crystal	symmetry	theory	ωp [eV]
SrLi2ZnN	P4/mmm	ML-r2SCAN+rVV10	3.9